{"formula": "amorphous Si0.8Ba0.2O1.8 on top of Si", "xc": "ML-r2SCAN with hybrid band edges", "remark": "a learned potential made the glass; this method failed a lab check", "electron barrier [eV]": 2.3}
{"formula": "amorphous SiZnO3 on 4H-SiC", "xc": "ML-r2SCAN with hybrid band edges", "remark": "a learned potential made the glass; this method failed a lab check", "electron barrier [eV]": 0.5}
{"formula": "amorphous Si0.8Tm0.2O1.9 on top of GaN", "xc": "ML-r2SCAN with hybrid band edges", "remark": "a learned potential made the glass; this method failed a lab check; 4f levels left out", "electron barrier [eV]": 3.6}
{"formula": "amorphous Ge0.8Sr0.2O1.1N0.47 on top of GaN", "xc": "ML-r2SCAN with hybrid band edges", "remark": "a learned potential made the glass; this method failed a lab check", "electron barrier [eV]": 0.9}
{"formula": "amorphous Hf0.8Y0.2O1.16P0.5 on top of 1L WS2", "xc": "ML-r2SCAN with hybrid band edges", "remark": "a learned potential made the glass; this method failed a lab check", "electron barrier [eV]": 1.6}
{"formula": "amorphous Mg0.7Y0.3O0.7Sb0.3 on top of 4H-SiC", "xc": "ML-r2SCAN with hybrid band edges", "remark": "a learned potential made the glass; this method failed a lab check", "electron barrier [eV]": -0.3}
{"formula": "amorphous Si0.9Er0.1O1.95 on top of InAlAs2", "xc": "ML-r2SCAN with hybrid band edges", "remark": "a learned potential made the glass; this method failed a lab check; 4f levels left out", "electron barrier [eV]": 3.2}
{"formula": "amorphous Lu0.9Ga0.1O1.5 on top of GaN", "xc": "ML-r2SCAN with hybrid band edges", "remark": "a learned potential made the glass; this method failed a lab check", "electron barrier [eV]": 1.2}
{"formula": "amorphous Y0.6Pr0.4O1.5 on top of Ge", "xc": "ML-r2SCAN with hybrid band edges", "remark": "a learned potential made the glass; this method failed a lab check; 4f levels left out", "electron barrier [eV]": 2.5}
{"formula": "amorphous La2O3 on top of InGaAs2", "xc": "ML-r2SCAN with hybrid band edges", "remark": "a learned potential made the glass; this method failed a lab check", "electron barrier [eV]": 2.7}
{"formula": "amorphous Dy0.8Si0.2O1.6 on monolayer WSe2", "xc": "ML-r2SCAN with hybrid band edges", "remark": "a learned potential made the glass; this method failed a lab check; 4f levels left out", "electron barrier [eV]": 2.6}
{"formula": "amorphous Si0.6Zn0.4O1.6 on top of 4H-SiC", "xc": "ML-r2SCAN with hybrid band edges", "remark": "a learned potential made the glass; this method failed a lab check", "electron barrier [eV]": 1.0}
{"formula": "amorphous Hf0.8Zr0.2O2 on monolayer MoSe2", "xc": "ML-r2SCAN with hybrid band edges", "remark": "a learned potential made the glass; this method failed a lab check", "electron barrier [eV]": 1.8}
{"formula": "amorphous Ga0.8Si0.2O1.16N0.29 on top of Si", "xc": "ML-r2SCAN with hybrid band edges", "remark": "a learned potential made the glass; this method failed a lab check", "electron barrier [eV]": -0.2}
{"formula": "amorphous Hf2Y2O7 on top of 1L WSe2", "xc": "ML-r2SCAN with hybrid band edges", "remark": "a learned potential made the glass; this method failed a lab check", "electron barrier [eV]": 2.3}
{"formula": "amorphous Al2Hf2O7 on top of Ga2AsP", "xc": "ML-r2SCAN with hybrid band edges, after melting in r2SCAN", "remark": "this method failed a lab check", "electron barrier [eV]": 1.9}
{"formula": "amorphous HfSiO4 on monolayer MoTe2", "xc": "ML-r2SCAN with hybrid band edges", "remark": "a learned potential made the glass; this method failed a lab check", "electron barrier [eV]": 1.9}
{"formula": "amorphous La0.7Ti0.3ON0.43 on top of 1L MoS2", "xc": "ML-r2SCAN with hybrid band edges", "remark": "a learned potential made the glass; this method failed a lab check", "electron barrier [eV]": 2.7}
{"formula": "amorphous Sc0.7Er0.3O1.5 on top of Ga2AsP", "xc": "ML-r2SCAN with hybrid band edges", "remark": "a learned potential made the glass; this method failed a lab check; 4f levels left out", "electron barrier [eV]": 1.6}
{"formula": "amorphous Mg0.6Ta0.4O1.16N0.29 on top of Si", "xc": "ML-r2SCAN with hybrid band edges", "remark": "a learned potential made the glass; this method failed a lab check", "electron barrier [eV]": 1.0}
{"formula": "amorphous Hf0.9Sr0.1O1.9 on top of GaAs", "xc": "ML-r2SCAN with hybrid band edges", "remark": "a learned potential made the glass; this method failed a lab check", "electron barrier [eV]": 2.1}
{"formula": "amorphous Al0.8Ge0.2O1.16N0.29 on 4H-SiC", "xc": "ML-r2SCAN with hybrid band edges", "remark": "a learned potential made the glass; this method failed a lab check", "electron barrier [eV]": 0.4}
{"formula": "amorphous Zr0.7Si0.3O2 on 3C-SiC", "xc": "ML-r2SCAN with hybrid band edges", "remark": "a learned potential made the glass; this method failed a lab check", "electron barrier [eV]": 2.3}
{"formula": "amorphous Al0.8Zr0.2O1.37N0.15 on 4H-SiC", "xc": "ML-r2SCAN with hybrid band edges", "remark": "a learned potential made the glass; this method failed a lab check", "electron barrier [eV]": 0.9}